# Properties predicted by machine learning

ML-r²SCAN+rVV10 with HSE06 band edges run on Ti6O(0001) [P-31c] on Cs2PtCl6(100) [Fm-3m] (remark: this method failed a lab check) finished: Schottky barrier to the conduction band = 1.0 eV
ML-r²SCAN+rVV10 with HSE06 band edges run on Zr(0001) [P63/mmc] on KErTe2(10-11) [R-3m] (remark: this method failed a lab check; 4f levels left out) finished: Schottky barrier to the conduction band = 0.3 eV
ML-r²SCAN+rVV10 with HSE06 band edges run on RuAl(100) [Pm-3m] on Be2C(111) [Fm-3m] (remark: this method failed a lab check) finished: Schottky barrier to the conduction band = 1.2 eV
ML-r²SCAN+rVV10 with HSE06 band edges run on TiN(100) [Fm-3m] on CdAs2O6(10-10) [P-31m] (remark: this method failed a lab check) finished: Schottky barrier to the conduction band = 0.3 eV
ML-r²SCAN+rVV10 with HSE06 band edges run on Mo3Te4(01-12) [R-3] on InAs(110) [F-43m] (remark: this method failed a lab check) finished: Schottky barrier to the conduction band = -0.2 eV
ML-r²SCAN+rVV10 with HSE06 band edges run on Fm-3m Au(111) on P63mc CdSe(10-10) (remark: this method failed a lab check) finished: Schottky barrier to the conduction band = 0.4 eV
ML-r²SCAN+rVV10 with HSE06 band edges run on Nb4O5(100) [P42/nmc] on Ag2O(110) [Pn-3m] (remark: this method failed a lab check) finished: Schottky barrier to the conduction band = 0.0 eV
ML-r²SCAN+rVV10 with HSE06 band edges run on Ti2AlN(0001) [P63/mmc] on KBr(100) [Fm-3m] (remark: this method failed a lab check) finished: Schottky barrier to the conduction band = 0.6 eV